Estimated by a model fitted to DFT

film of cubic Laves phase LuIr$_2$(111) on hexagonal C(0001) by ML-estimated r2SCAN+rVV10 => separation work 0.94 J/m²
film of orthorhombic PtSi(101) on tetragonal Ga$_2$Te$_5$(100) by ML-estimated r2SCAN+rVV10 (remark: this method failed a lab check: work of separation) => separation work 0.83 J/m²
film of rhombohedral Sb(01$\bar{1}$5) on cubic ZnTe(111)B by ML-estimated r2SCAN+rVV10 (remark: this method failed a lab check: work of separation) => separation work 0.4 J/m²
film of monoclinic MoO$_2$(100) on bct In(101) by ML-estimated r2SCAN+rVV10 => separation work 0.88 J/m²
film of CsCl-type YAg(100) on cubic ScPtSb(110) by ML-estimated r2SCAN+rVV10 (remark: this method failed a lab check: work of separation) => separation work 2.5 J/m²
NiSi$_2$(111)/Re(0001) interface by ML-estimated r2SCAN+rVV10 (remark: this method has passed no lab check, and failed one on pairs that react) => ideal work of separation (W$_{sep}$) 3.98 J/m²
film of trigonal Ag$_2$BaS$_2$(0001) on rhombohedral SrCN$_2$(01$\bar{1}$2) by ML-estimated r2SCAN+rVV10 => separation work 0.7 J/m²
film of full-Heusler Co$_2$MnSn(100) on B2 ThTe(110) by ML-estimated r2SCAN+rVV10 => separation work 3.07 J/m²
film of cubic Mo$_3$Ge(111) on cubic K$_2$PdCl$_6$(111) by ML-estimated r2SCAN+rVV10 (remark: this method failed a lab check: work of separation) => separation work 2.3 J/m²
film of D03 LaMg$_3$(110) on pyrochlore Gd$_2$Ti$_2$O$_7$(110) by ML-estimated r2SCAN+rVV10 (remark: this method failed a lab check: work of separation) => separation work 1.49 J/m²
film of tetragonal Sr$_3$SiO$_5$(100) on tetragonal LiOH(001) by ML-estimated r2SCAN+rVV10 => separation work 0.72 J/m²
P63/mmc Mg(10-10) on R-3m NaN3(11-20) by ML-estimated r2SCAN+rVV10 (remark: this method failed a lab check: work of separation) => separation work 0.49 J/m²
film of orthorhombic PdGe(011) on orthorhombic NbB(111) by ML-estimated r2SCAN+rVV10 => separation work 2.99 J/m²
TiAl-terminated Ti$_3$AlC(111)/Ti(0001) interface by ML-estimated r2SCAN+rVV10 (remark: this method has passed no lab check, and failed one on pairs that react) => ideal work of separation (W$_{sep}$) 4.26 J/m²
film of antifluorite K$_2$S(111) on rhombohedral RbIO$_3$(11$\bar{2}$0) by ML-estimated r2SCAN+rVV10 => separation work 0.29 J/m²
film of tetragonal CuGaTe$_2$(110) on orthorhombic CaTiO$_3$(100) by ML-estimated r2SCAN+rVV10 => separation work 0.38 J/m²
R-3m Th3N4(01-15) on Pna21 ZnSiN2(100) by ML-estimated r2SCAN+rVV10 => separation work 1.88 J/m²
film of orthorhombic PtSi(011) on face-centered cubic Pd(100) by ML-estimated r2SCAN+rVV10 => separation work 3.88 J/m²
film of cubic RuAl(111) on cubic ScPt$_3$(111) by ML-estimated r2SCAN+rVV10 => separation work 3.97 J/m²
film of body-centered cubic Nb(110) on rhombohedral AgScO$_2$(0001) by ML-estimated r2SCAN+rVV10 (remark: this method failed a lab check: work of separation) => separation work 2.29 J/m²
P4/mmm CuAu(001) on I4/mcm Ta2Si(112) by ML-estimated r2SCAN+rVV10 => separation work 4.05 J/m²
film of hexagonal CaAgP(10$\bar{1}$0) on orthorhombic Cu$_2$ZnSiS$_4$(010) by ML-estimated r2SCAN+rVV10 => separation work 0.92 J/m²
film of tetragonal Ba$_2$SnO$_4$(001) on cubic InSb(100) by ML-estimated r2SCAN+rVV10 => separation work 0.55 J/m²
film of CuAu-type NbIr(101) on orthorhombic RuGa$_2$(010) by ML-estimated r2SCAN+rVV10 (remark: this method failed a lab check: work of separation) => separation work 3.76 J/m²
film of fcc Cu(110) on SiO$_2$(110) [I$\bar{4}$2d] by ML-estimated r2SCAN+rVV10 (remark: this method failed a lab check: work of separation) => separation work 1.48 J/m²
film of orthorhombic ZrPtGe(100) on face-centered cubic Au(111) by ML-estimated r2SCAN+rVV10 => separation work 3.28 J/m²
I41/amd YSi2(103) on Fm-3m ScAs(100) by ML-estimated r2SCAN+rVV10 => separation work 0.94 J/m²
film of cubic Pd$_3$Sn(111) on L12 Ni$_3$Si(100) by ML-estimated r2SCAN+rVV10 => separation work 3.94 J/m²
film of tetragonal SrGa$_4$(112) on body-centered cubic Na(110) by ML-estimated r2SCAN+rVV10 => separation work 0.88 J/m²
P42/mnm Bi2MgO6(110) on P-4m2 AlGaAs2(100) [zincblende (110)] by ML-estimated r2SCAN+rVV10 => separation work 3.85 J/m²
Fm-3m NdSe(100) on R-3m Ti5Al2C3(0001) by ML-estimated r2SCAN+rVV10 => separation work 2.05 J/m²
film of fcc Cu(110) on hexagonal AgCoO$_2$(0001) by ML-estimated r2SCAN+rVV10 (remark: this method failed a lab check: work of separation) => separation work 2.72 J/m²